# ML estimates for known or invented materials (not calculations)

| Compound | Symmetry | Functional | Magnetic moment [μB/atom] |
|---|---|---|---|
| trigonal LaBi₂Te₄Br | P3m1, trigonal | ML-optB86b-vdW | 0.00 |